- Mg3O2(SO4) [P31]: ML-r²SCAN predicted dE_g/d ln V -3.63 eV